* Hf2MnIr [P4/mmm]: ML-r²SCAN single-crystal elastic constant C11 361 GPa